Machine-learning estimates, not calculations

Compound  Method  Remark  Result
LaGa₂(101̄1) [P6/mmm]/Sr(0001) [P6₃/mmc]  ML-predicted r²SCAN+rVV10  -  work of separation per unit area 1.44 J/m²
SrS(100) [Fm3̄m]/InSb(100) [F4̄3m]  ML-predicted r²SCAN+rVV10  -  work of separation per unit area 0.44 J/m²
NaMgF₃(101) [Pnma]/KBr(100) [Fm3̄m]  ML-predicted r²SCAN+rVV10  -  work of separation per unit area 0.35 J/m²
W₂C(101) [Pbcn]/NiF₂(100) [P4₂/mnm]  ML-predicted r²SCAN+rVV10  this method failed a lab check: work of separation  work of separation per unit area 1.3 J/m²
I41/amd WB(112) on Pm-3m NbIr3(100)  ML-predicted r²SCAN+rVV10  -  work of separation per unit area 5.21 J/m²
C2/m Nb2Se(001) on P42/mmc PtS(101)  ML-predicted r²SCAN+rVV10  this method failed a lab check: work of separation  work of separation per unit area 1.39 J/m²
Ta₂GaC(0001) [P6₃/mmc]/NiAs(101̄1) [P6₃/mmc]  ML-predicted r²SCAN+rVV10  -  work of separation per unit area 4.14 J/m²
PbWO₄(001) (scheelite type)–CuAu(101) interface  ML-predicted r²SCAN+rVV10  this method failed a lab check: a work of adhesion's change between two substrates  interface separation energy 0.63 J/m²